| Crystal | Space group | Theory | Onset of direct absorption at 10 per μm [eV] |
|---|---|---|---|
| HgCaSe | R3m, no. 160 | ML-r2SCAN+rVV10 shifted to the HSE06 gap | 2.42 |
| AuGaCr4S8 | F-43m | ML-r2SCAN+rVV10 shifted to the HSE06 gap | 2.29 |
| Tl3Sc3US8 | C2/m, no. 12 | ML-r2SCAN+rVV10 shifted to the HSE06 gap | 3.66 |
| Sr6Ho2B6H3RhO21 | P-1, no. 2 | ML-r2SCAN shifted to the HSE06 gap | 5.36 |